Within ML-r²SCAN, Al3Lu4 [Immm] is found to have an imaginary part of the interband dielectric function at 1 eV of 32.8.
Within ML-r²SCAN, Ti4V3Al4 [C2/m] is found to have a P-wave velocity VP of 6.77 km s⁻¹.
LaAg2Zn2 [I4/mmm] was studied in ML-r²SCAN, where its θ_Debye equals 183 K.
MgAl5Ag8Sn2 [Cm] was studied in ML-r²SCAN, where its average interband ε₂ between 800 and 2500 nm equals 67.3.
Hf2Ti6Sn3W2C6 [F-43m] was studied in ML-r²SCAN, where its ε′(633 nm) equals 1.4.
Y6CrAs2 [P-62m] was studied in ML-r²SCAN, where its bandgap calculated with spin–orbit coupling (SOC) equals 0.00 eV.
Within ML-r²SCAN and r²SCAN+rVV10, Al3AsP2 [P31m] is found to have a highest polar LO phonon frequency of 481 1/cm.
Within ML-r²SCAN, Ba5Ag2Cu [I4/mcm] is found to have a net magnetization of 0.015 T.